These calculated values have been blurred a little, so none is exact

{"compound": "monoclinic HfO2", "space_group": "P21/c", "system": "Si replacing a Hf atom paired with Ti in place of one Hf atom", "method": "approximate HSE06", "remark": "the host may rearrange around Si_Hf–Ti_Hf(+2)", "+2/+1 level relative to the VBM [eV]": 0.53}